Estimates for ideal, clean interfaces

* Pt₂Ge₃(100) (Pnma)/BaBiO₃(111) (C2/m): ML-estimated r2SCAN+rVV10 (remark: this method failed a lab check: work of separation) work of separation per unit area 1.86 J m⁻²
* Cu(111) (Fm-3m)/DyNiSb(100) (F-43m): ML-estimated r2SCAN+rVV10 (remark: this method failed a lab check: work of separation) work of separation per unit area 2.33 J m⁻²
* TiTe₂(0001) (P-3m1)/Sc₅Si₃(0001) (P6₃/mcm): ML-estimated r2SCAN+rVV10 work of separation per unit area 1.79 J m⁻²
* RuO₂(110) (P4₂/mnm)/Na₂Te(111) (Fm-3m): ML-estimated r2SCAN+rVV10 (remark: this method failed a lab check: work of separation) work of separation per unit area 0.64 J m⁻²
* AuSn(10-11) (P6₃/mmc)/Mo(110) (Im-3m): ML-estimated r2SCAN+rVV10 work of separation per unit area 2.99 J m⁻²
* I41/a SrAu2O4(110) on Pnma BaBr2(101): ML-estimated r2SCAN+rVV10 work of separation per unit area 0.94 J m⁻²
* Mg₃NF₃(100) (Pm-3m)/SrHfO₃(101) (Pnma): ML-estimated r2SCAN+rVV10 work of separation per unit area 2.55 J m⁻²
* Pm-3m LaSn3(100) on Fm-3m BaTe(100): ML-estimated r2SCAN+rVV10 (remark: this method failed a lab check: work of separation) work of separation per unit area 0.99 J m⁻²
* interface between Hf(0001) and W-terminated W₂B(001): ML-estimated r2SCAN+rVV10 (remark: this method has passed no lab check, and failed one on pairs that react) interface separation energy 5.18 J m⁻²
* interface between NiAl(110) and BeO(10−10): ML-estimated r2SCAN+rVV10 (remark: this method failed a lab check: a work of adhesion's change between two substrates) interface separation energy 0.74 J m⁻²
* Fm-3m Al(100) on Fm-3m Ag(111): ML-estimated r2SCAN+rVV10 work of separation per unit area 2.08 J m⁻²
* Pmn21 Cu2MgSiSe4(010) on Fm-3m CaF2(111): ML-estimated r2SCAN+rVV10 work of separation per unit area 0.33 J m⁻²
* In(101) (I4/mmm)/Co₂AlSi₂(11-20) (P-3m1): ML-estimated r2SCAN+rVV10 work of separation per unit area 1.78 J m⁻²
* CaGeN₂(001) (I-42d)/TiO₂(112) (I4₁/amd): ML-estimated r2SCAN+rVV10 work of separation per unit area 2.51 J m⁻²
* P63mc Ru7B3(11-20) on P63/mmc Ti2GaN(0001): ML-estimated r2SCAN+rVV10 work of separation per unit area 5.88 J m⁻²
* CuAl₂(110) (I4/mcm)/SrNbO₃(010) (Pnma): ML-estimated r2SCAN+rVV10 work of separation per unit area 1.92 J m⁻²